Within ML-r²SCAN and r²SCAN+rVV10, Rb3NbTeS3 [Pnma] is found to have a reflectivity below the band gap of 0.105. Within ML-r²SCAN shifted to the HSE06 gap, orthorhombic SrHgOS [Cmc2_1] is found to have a refractive-index anisotropy at 589 nm of 0.27. rhombohedral Cs7RbAt8Br16 [R-3m] was studied in ML-r²SCAN shifted to the HSE06 gap + SOC, where its absorption coefficient at 589 nm from direct transitions equals 0.3 per μm. Within ML-r²SCAN+U+rVV10, Mn13Tl9Br6F33 [P-1] is found to have an energy separation to the next valence band of the same spin of 0.043 eV. Within ML-r2SCAN, TiNbV7ZnCu2 [Cmm2] is found to have an interband part of Im ε(ω) at a photon energy of 3 eV of 19.6. Within ML-r2SCAN, rhombohedral Sr3Li4LaIn4Au8 [R-3] is found to have a σ_abs/V for a small spherical nanoparticle in water at λ = 400–700 nm of 27.4 μm²/μm³. Within ML-r2SCAN, hexagonal SO3 (sulfuric anhydride) [P6_3] (at a temperature of 300 K) is found to have a median τph (heat carriers) of 2.47 ps. rhombohedral YMg2Ga9 [R-3m] was studied in ML-r2SCAN, where its interband part of Im ε(ω) at a photon energy of 1.5 eV equals 46.2. Within ML-r2SCAN, monoclinic Y4Hf5N10 [P2/m] is found to have an E_coh per atom of 6.97 eV per atom. Within ML-r²SCAN shifted to the HSE06 gap, monoclinic Li2Ca3PuO6 [C2/m] is found to have a direct optical absorption onset E_onset at 10 μm⁻¹ of 5.50 eV. Within ML-r2SCAN, trigonal ORh3Ge2 [P-3m1] is found to have an interband part of Im ε(ω) at a photon energy of 5 eV of 8.33. Within ML-r2SCAN, Ca2Co6P5 [I4/mmm] is found to have an interband part of Im ε(ω) at a photon energy of 1.25 eV of 22.1.